A fitted model's guesses for possibly hypothetical materials (not calculations).

ML-DFT-r2SCAN run on gadolinium orthovanadate (I4_1/amd), (101) surface plane, from the bulk band edges finished: ionization potential = 5.89 eV
ML-r2SCAN+U run on β-dinickel diphosphate, (010) surface plane, from the bulk band edges finished: ionization potential = 7.19 eV
ML-DFT-HSE06 run on CaBi2Se6 (P-31m), (10-13) surface plane, from the bulk band edges finished: ionization potential = 5.83 eV
ML-DFT-r2SCAN run on Rb2PaF7 (C2/c), (001) surface plane, from the bulk band edges finished: ionization potential = 8.70 eV
ML-DFT-r2SCAN run on M-europium tantalate, (100) surface plane, from the bulk band edges finished: ionization potential = 6.72 eV
ML-DFT-r2SCAN run on SrPbS2 (P4/nmm), (001) surface, from the bulk band edges finished: ionization potential = 4.36 eV
ML-DFT-HSE06 run on calcium tetrafluoroberyllate (P2_1/c), (001) surface plane, from the bulk band edges finished: ionization potential = 10.57 eV
ML-DFT-HSE06 run on Sc2InF8 (C2/m), (101) surface plane, from the bulk band edges finished: ionization potential = 6.87 eV